tetragonal Ag$_2$BaGeS$_4$(001)/cubic CaS(100) junction | ML-r2SCAN+rVV10 with HSE06 band edges | valence band offset (film relative to the substrate): 0.72 eV
chalcopyrite CuAlTe$_2$(110)/tetragonal HfO$_2$(101) junction | ML-r2SCAN+rVV10 with HSE06 band edges | valence band offset (film relative to the substrate): 3.87 eV
P4/nmm LaCuOS(101) on P-3m1 Er2O2Se(0001) | ML-r2SCAN+rVV10 with HSE06 band edges (remark: 4f levels left out) | valence band offset (film relative to the substrate): 0.03 eV
orthorhombic MgGeN$_2$(010)/tetragonal BaS$_3$(100) junction, fit 2 | ML-r2SCAN+rVV10 with HSE06 band edges | valence band offset (film relative to the substrate): -0.92 eV
Fm-3m NaBr(110) on I4/mmm Ba4As2O(001) | ML-r2SCAN+rVV10 with HSE06 band edges | valence band offset (film relative to the substrate): -3.19 eV
tetragonal ZnF$_2$(110)/hexagonal Al$_5$C$_3$N(0001) junction | ML-r2SCAN+rVV10 with HSE06 band edges | valence band offset (film relative to the substrate): -4.65 eV
cubic SrO(100)/hexagonal CdSe(10$\bar{1}$0) junction, fit 2 | ML-r2SCAN+rVV10 with HSE06 band edges | valence band offset (film relative to the substrate): -0.67 eV
cubic MgAl$_2$O$_4$(110)/tetragonal BaTiO$_3$(100) junction | ML-r2SCAN+rVV10 with HSE06 band edges | valence band offset (film relative to the substrate): -0.78 eV
cubic Ag$_3$PO$_4$(100)/cubic BaS(100) junction | ML-r2SCAN+rVV10 with HSE06 band edges | valence band offset (film relative to the substrate): -0.31 eV
hexagonal MoSe$_2$(0001)/cubic SrMnO$_3$(100) junction | ML-r2SCAN+rVV10 with HSE06 band edges | valence band offset (film relative to the substrate): 1.13 eV
orthorhombic YF$_3$(101)/cubic Si(110) junction | ML-r2SCAN+rVV10 with HSE06 band edges | valence band offset (film relative to the substrate): -6.67 eV
orthorhombic In$_4$Se$_3$(010)/InAlAs$_2$(001) [P$\bar{4}$m2] [zincblende (100)] junction | ML-r2SCAN+rVV10 with HSE06 band edges | valence band offset (film relative to the substrate): 0.12 eV
rhombohedral NaRhO$_2$(10$\bar{1}$4)/cubic ZnS(100) junction | ML-r2SCAN+rVV10 with HSE06 band edges | valence band offset (film relative to the substrate): 0.51 eV
cubic SiGe(110)/orthorhombic InVO$_4$(011) junction | ML-r2SCAN+rVV10 with HSE06 band edges | valence band offset (film relative to the substrate): 3.42 eV
Imma Zn2SnO4(001) [spinel (100)] on P4/nmm BiOF(001) | ML-r2SCAN+rVV10 with HSE06 band edges | valence band offset (film relative to the substrate): 1.08 eV
orthorhombic Ag$_3$PS$_4$(100)/cubic GeTe(111) junction | ML-r2SCAN+rVV10 with HSE06 band edges | valence band offset (film relative to the substrate): -1.56 eV
cubic SrF$_2$(110)/α-SrTa$_2$O$_6$(001) junction | ML-r2SCAN+rVV10 with HSE06 band edges | valence band offset (film relative to the substrate): -2.25 eV
tetragonal GeO$_2$(100)/monoclinic ScNbO$_4$(010) junction | ML-r2SCAN+rVV10 with HSE06 band edges | valence band offset (film relative to the substrate): -0.50 eV
orthorhombic Sr$_2$Ta$_2$O$_7$(010)/orthorhombic RuP$_2$(101) junction | ML-r2SCAN+rVV10 with HSE06 band edges | valence band offset (film relative to the substrate): -3.03 eV
trigonal SnS$_2$(0001)/rhombohedral Ca$_2$Pt$_3$O$_8$(0001) junction | ML-r2SCAN+rVV10 with HSE06 band edges | valence band offset (film relative to the substrate): -1.00 eV
rhombohedral YI$_3$(0001)/tetragonal CuGaSe$_2$(103) junction | ML-r2SCAN+rVV10 with HSE06 band edges | valence band offset (film relative to the substrate): -1.27 eV
trigonal Te(10$\bar{1}$0)/cubic Si(111) junction, fit 2 | ML-r2SCAN+rVV10 with HSE06 band edges | valence band offset (film relative to the substrate): 0.46 eV
cubic Ag$_3$PO$_4$(110)/tetragonal AlInP$_2$(100) [zincblende (110)] junction | ML-r2SCAN+rVV10 with HSE06 band edges | valence band offset (film relative to the substrate): -0.98 eV
trigonal CdAs$_2$O$_6$(10$\bar{1}$0)/PbFCl-type BaHBr(001) junction | ML-r2SCAN+rVV10 with HSE06 band edges | valence band offset (film relative to the substrate): -3.39 eV